NbSeNi (space group P-3m1) by ML-r²SCAN -> estimated band gap 0.00 eV
NbCr$_5$ (space group No. 123) by ML-r²SCAN -> estimated band gap 0.00 eV
La6Mn2Zn2In5Pt (space group Cm) by ML-r²SCAN -> estimated band gap 0.00 eV
SrAgScS$_3$ (space group No. 63) by ML-r²SCAN -> estimated band gap 1.56 eV
TiNi$_6$Be$_2$Ga$_3$ (space group No. 99) by ML-r²SCAN -> estimated band gap 0.00 eV
CuHgHfTe3 (space group Pm) by ML-r2SCAN+rVV10 -> estimated band gap 0.00 eV
Ba$_9$Ca$_3$Al$_{12}$As$_{20}$ (space group No. 167) by ML-optB86b-vdW -> estimated band gap 1.11 eV
Cs$_3$Rb$_3$Cu$_4$Ni$_2$Cl$_{18}$ (space group No. 63) by ML-r2SCAN+U+rVV10 -> estimated band gap 0.80 eV